compound, functional, remark, work of interfacial separation [J/m^2]
CuCl(110)/t-HfO₂(101) junction, ML-r2SCAN+rVV10, this method failed a lab check, 0.66
SiGe(110)/Ru(101̄0) junction, ML-r2SCAN+rVV10, this method failed a lab check, 4.15
"CaF₂(111)/PbTe(111) junction, coincidence cell 3", ML-r2SCAN+rVV10, this method failed a lab check, 0.19
"P42/mcm AgTaF6(001) on P63mc ZnO(10-10), fit 4", ML-r2SCAN+rVV10, this method failed a lab check, 0.97
"I4/mmm WSi2(101) on Pm-3m Rb3AuO(110), fit 2", ML-r2SCAN+rVV10, this method failed a lab check, 0.59
RuAl(110)/AsS₂(100) junction, ML-r2SCAN+rVV10, this method failed a lab check, 2.45
"Ca₂Ta₂O₇(100)/Ba₂ZrO₄(001) junction, coincidence cell 2", ML-r2SCAN+rVV10, this method failed a lab check, 1.30
Hf₃AlN(001)/BAs(110) junction, ML-r2SCAN+rVV10, this method failed a lab check, 2.63
Sr₃SnO(100)/cubic La₂O₃(110) junction, ML-r2SCAN+rVV10, this method failed a lab check, 1.21
LaOBr(001)/SrTiO₃(100) junction, ML-r2SCAN+rVV10, this method failed a lab check, 0.44
hexagonal YSi₂(101̄0)/BaTi₂O₅(001) junction, ML-r2SCAN+rVV10, this method failed a lab check, 0.69
MoSi₂(001)/Ni₂Si(001) junction, ML-r2SCAN+rVV10, this method failed a lab check, 3.88